{"compound": "trigonal Zr4In2CN", "space_group": "P-3m1, No. 164", "method": "ML-r2SCAN", "average interband ε₂ between 800 and 2500 nm": 28}
{"compound": "trigonal Sr3Ti2YbO9", "space_group": "P-3m1, No. 164", "method": "ML-r2SCAN+U", "average interband ε₂ between 800 and 2500 nm": 2}
{"compound": "orthorhombic Ru3Al2Ge", "space_group": "Cmmm, No. 65", "method": "ML-r2SCAN", "average interband ε₂ between 800 and 2500 nm": 8}
{"compound": "hexagonal ZnY4N3", "space_group": "P6_3/mmc, No. 194", "method": "ML-r2SCAN", "average interband ε₂ between 800 and 2500 nm": 20}
{"compound": "Ag2BaIn6", "space_group": "P-3m1", "method": "ML-r2SCAN", "average interband ε₂ between 800 and 2500 nm": 57}
{"compound": "tetragonal Zr2Ni2Bi", "space_group": "P4/mbm, No. 127", "method": "ML-r2SCAN", "average interband ε₂ between 800 and 2500 nm": 41}
{"compound": "trigonal Au4Zn5Al", "space_group": "P3m1, No. 156", "method": "ML-r2SCAN", "average interband ε₂ between 800 and 2500 nm": 44}
{"compound": "orthorhombic Ti2Nb5Pd", "space_group": "Pbam, No. 55", "method": "ML-r2SCAN", "average interband ε₂ between 800 and 2500 nm": 64}
{"compound": "tetragonal CaZrAs", "space_group": "I4/mmm, No. 139", "method": "ML-r2SCAN+rVV10", "average interband ε₂ between 800 and 2500 nm": 15}
{"compound": "FeMoGe", "space_group": "I4mm", "method": "ML-r2SCAN", "average interband ε₂ between 800 and 2500 nm": 34}
{"compound": "tetragonal Sc2Ni2Pd", "space_group": "P4/mbm, No. 127", "method": "ML-r2SCAN", "average interband ε₂ between 800 and 2500 nm": 41}
{"compound": "orthorhombic Ba8CaZr7As8", "space_group": "Pnma, No. 62", "method": "ML-r2SCAN+rVV10", "average interband ε₂ between 800 and 2500 nm": 16}
{"compound": "tetragonal Hf8Bi", "space_group": "I4/mmm, No. 139", "method": "ML-r2SCAN", "average interband ε₂ between 800 and 2500 nm": 45}
{"compound": "Pt5In2Sc4", "space_group": "Cm", "method": "ML-r2SCAN", "average interband ε₂ between 800 and 2500 nm": 40}
{"compound": "orthorhombic ScCaPd2Ni4", "space_group": "Amm2, No. 38", "method": "ML-r2SCAN", "average interband ε₂ between 800 and 2500 nm": 43}
{"compound": "hexagonal La2MgNi4Hf3", "space_group": "P6/mmm, No. 191", "method": "ML-r2SCAN", "average interband ε₂ between 800 and 2500 nm": 42}
{"compound": "HfPdCuIn", "space_group": "F-43m", "method": "ML-r2SCAN", "average interband ε₂ between 800 and 2500 nm": 26}
{"compound": "orthorhombic Sc6Mn2Ag", "space_group": "Immm, No. 71", "method": "ML-r2SCAN", "average interband ε₂ between 800 and 2500 nm": 38}
{"compound": "LaRuIn", "space_group": "P-62m", "method": "ML-r2SCAN", "average interband ε₂ between 800 and 2500 nm": 46}
{"compound": "monoclinic Hf2Al6Zn8Ir2Au3", "space_group": "P2_1/m, No. 11", "method": "ML-r2SCAN", "average interband ε₂ between 800 and 2500 nm": 42}
{"compound": "triclinic YHo3Pt4", "space_group": "P-1, No. 2", "method": "ML-r2SCAN", "average interband ε₂ between 800 and 2500 nm": 32}
{"compound": "tetragonal ScNi2Ir2Ru2Rh2", "space_group": "P4_2/nmc, No. 137", "method": "ML-r2SCAN", "average interband ε₂ between 800 and 2500 nm": 87}
{"compound": "orthorhombic ScTa5Rh6", "space_group": "Cmmm, No. 65", "method": "ML-r2SCAN", "average interband ε₂ between 800 and 2500 nm": 36}
{"compound": "tetragonal La2ScAg3Te4", "space_group": "P-4m2, No. 115", "method": "ML-r2SCAN", "average interband ε₂ between 800 and 2500 nm": 11}